Approximate values from a learned model for possibly hypothetical materials.

| Crystal | Symmetry | Functional | B [GPa] |
|---|---|---|---|
| BaAu6Sb2 | P4/mmm | ML-DFT (r2SCAN) | 68 |
| CaMg2GaSi (calcium magnesium gallium silicide) | No. 107 | ML-DFT (r2SCAN) | 53 |
| Ti-Ta-Pd compound Ti5TaPd4 | No. 123 | ML-DFT (r2SCAN) | 157 |
| Sc9Fe2Ge9Pt2Au3 | No. 157 | ML-DFT (r2SCAN) | 106 |